1. F-43m InAs(110) on I41/amd NbBO4(100): ML-r2SCAN+rVV10 (remark: this method failed a lab check) interface separation energy 0.7 J/m^2
2. I4/mcm TiSb2(110) on I4/mcm Cr5B3(112): ML-r2SCAN+rVV10 (remark: this method failed a lab check) interface separation energy 3.6 J/m^2
3. Cu₃Au (100) with a trititanium aluminide (0001) overlayer, coincidence cell 2: ML-r2SCAN+rVV10 (remark: this method failed a lab check) interface separation energy 4.1 J/m^2
4. magnesium germanium arsenide (110) with a Nb₄N₅ (100) overlayer: ML-r2SCAN+rVV10 (remark: this method failed a lab check) interface separation energy 1.5 J/m^2
5. bismuth oxyselenide (103) with a tungsten mononitride (101̄0) overlayer, coincidence cell 3: ML-r2SCAN+rVV10 (remark: this method failed a lab check) interface separation energy 0.8 J/m^2
6. R-3c TeO3(01-12) on Fddd TiGe2(111): ML-r2SCAN+rVV10 (remark: this method failed a lab check) interface separation energy 3.5 J/m^2
7. antimony selenide (100) with a tantalum (110) overlayer: ML-r2SCAN+rVV10 (remark: this method failed a lab check) interface separation energy 3.0 J/m^2
8. R-3m NaHoS2(0001) on R-3 CaSnO3(01-12): ML-r2SCAN+rVV10 (remark: this method failed a lab check) interface separation energy 0.7 J/m^2